Properties predicted by machine learning for materials that may not exist

ML-HSE06 with spin–orbit coupling predicts that the In0.75Ga0.25As–Al0.875Ga0.125As0.4375Sb0.5625 heterointerface, coherently strained to (001)-oriented InP (remark: this method failed a lab check) has a hole barrier from the first layer into the second of -0.03 eV. ML-RPBE predicts that the (0 0 1) face of Cu6Y3Sr6Sb9S6O13 (#129) has an adsorption energy of H by RPBE of 0.16 eV. ML-DFT-r2SCAN gives the (1 3 0) face of AlGaCa2Te5 (#62) an ionization potential of 5.12 eV. ML-r²SCANh predicts that Sr11ZnV24O72 (Pm) has a formation energy of -2.81 eV/atom. ML-DFT-HSE06 predicts that Ga4EuBaO8 (#44) has an estimated band gap of 1.04 eV. ML-r²SCAN+rVV10 gives Cs5AgAs2 (C2/m) a bulk modulus of 14.3 GPa. an ML model of the study of a defect (r²SCAN, against HSE06's band edges) gives a Li interstitial (Li(i)) in Ti4Sr3BaO12 (#107) (remark: further charges may be stable) a defect's formation energy in mid-gap, under the growth that favours it of -0.17 eV. ML-r²SCAN+rVV10 gives GaS (0001) with a Ta (110) overlayer (remark: this method failed a lab check) a work of separation of 1.93 J/m². ML-r²SCAN+rVV10 with HSE06 band edges gives Nb (110)/orthorhombic perovskite-type CaTiO3 (100) an electron barrier of 0.00 eV. ML-r²SCAN with HSE06 band edges gives ScNi2Ga on Si(110) (remark: this method failed a lab check) an electron barrier of 0.34 eV. ML-DFT-r2SCAN gives the (0 0 1) face of SnCaSr (#129) a surface energy of 0.44 J/m2. ML-r²SCAN+rVV10 gives the As (0001)/single-layer MoSSe (S side down) junction a unrelaxed work of separation of 0.28 J/m². ML-HSE06 with spin–orbit coupling gives In0.25Al0.0625Ga0.6875P/In0.625Al0.375P on GaAs(001) (remark: this method failed a lab check) a hole barrier from the first layer into the second of 0.19 eV. ML-r²SCAN+rVV10 with HSE06 band edges predicts that a Gd2BiO2 (101)/ferroelectric orthorhombic ZrO2 (210) stack (remark: this method failed a lab check; 4f levels left out) has an electron barrier of 1.31 eV. ML-DFT-r2SCAN predicts that SnCeSr2O6 (#2) has a hole mass of 2.65 m_e. ML-DFT-r2SCAN predicts that Hf2ScN3 (#164) has a formation energy of -2.05 eV/atom.